The ML-estimated thermal conductivity k of Eu0.97Pb0.03O0.96 is 2.33 W m⁻¹ K⁻¹.

Recall: the ML-estimated thermal conductivity of HfVAg3O6 is 1.0 W/m·K.

The ML-estimated thermal conductivity of BaMg(TiO3)2 is 2.83 W/(m K) at ambient temperature.

The tabulated ML-estimated thermal conductivity k of Al2Ga3Sb5 is 13.3 W/(m K).